Rb2MnZr2Se6 in C2/m was studied in ML-r2SCAN meta-GGA, where its conduction-band effective mass equals 1.1 m₀.
Within ML-r2SCAN+rVV10, C5H2Cl2N4 in P212121 is found to have a conduction-band effective mass of 6 m₀.
Within ML-r2SCAN+U, Rb2Bi2TeO6 in C2/m is found to have a conduction-band effective mass of 0.6 m₀.
LuTe2I in C2/m was studied in ML-r2SCAN+rVV10, where its conduction-band effective mass equals 0.4 m₀.
Ba2Bi2O5 in P-3 was studied in ML-r2SCAN meta-GGA, where its conduction-band effective mass equals 0.9 m₀.
LiTl2Sb2Br9 in P-3m1 was studied in ML-r2SCAN+rVV10, where its conduction-band effective mass equals 0.5 m₀.
Within ML-r2SCAN+U, Fe7Sc(PO4)8 in P1 is found to have a conduction-band effective mass of 42 m₀.
Within ML-r2SCAN meta-GGA, Rb2Na3GaO4 in Ibam is found to have a conduction-band effective mass of 0.4 m₀.
Within ML-r2SCAN+U, Fe3NiAsN3O20 in P1 is found to have a conduction-band effective mass of 27 m₀.
Within ML-r2SCAN meta-GGA, PrBi2O4I in P4/mmm is found to have a conduction-band effective mass of 0.23 m₀.
CsBaLaNb4O13 in P1 was studied in ML-r2SCAN meta-GGA, where its conduction-band effective mass equals 0.9 m₀.
Cu2B4N2H4SI2 in P-1 was studied in ML-r2SCAN+rVV10, where its conduction-band effective mass equals 1.8 m₀.